Estimates for ideal, clean interfaces

| Compound | Functional | Remark | Work of separation [J/m^2] |
|---|---|---|---|
| P63/mmc Ti2AlN(0001) on I4/mcm Nb5Si3(100) | surrogate r2SCAN+rVV10 | - | 4.42 |
| TmIn3 (111) (Pm-3m)/LiPd (0001) (P-6m2) interface | surrogate r2SCAN+rVV10 | - | 2.59 |
| I4/mmm ZrH2(101) on I-4 Ni3P(100) | surrogate r2SCAN+rVV10 | - | 2.81 |
| MgGeP2 (101) (I-42d)/BN (0001) (P6_3/mmc) interface | surrogate r2SCAN+rVV10 | - | 0.25 |
| Pb (111) (Fm-3m)/CaCl2 (100) (Pnnm) interface | surrogate r2SCAN+rVV10 | this method failed a lab check: work of separation | 0.17 |
| Mo (110) (Im-3m)/Rb2Se3 (010) (Cmc2_1) interface | surrogate r2SCAN+rVV10 | this method failed a lab check: work of separation | 2.17 |
| Pm-3m ZrRu(110) on Pm-3m UO3(110) | surrogate r2SCAN+rVV10 | this method failed a lab check: work of separation | 2.99 |
| P63/mmc Zr3Al3C5(0001) on P63mc MgTe(10-10) | surrogate r2SCAN+rVV10 | this method failed a lab check: work of separation | 0.93 |
| Li (110) bonded to Hf-ended orthorhombic perovskite-structured SrHfO3 (101) | surrogate r2SCAN+rVV10 | this method failed a lab check: a work of adhesion's change between two substrates | 1.28 |
| Er (10-10) (P6_3/mmc)/RbSmS2 (0001) (R-3m) interface | surrogate r2SCAN+rVV10 | this method failed a lab check: work of separation | 0.23 |
| Pm-3n V3Si(100) on P4132 Nb3Al2C(100) | surrogate r2SCAN+rVV10 | - | 4.17 |
| Cu2SnTe3 (010) (Imm2)/Be (0001) (P6_3/mmc) interface | surrogate r2SCAN+rVV10 | - | 0.94 |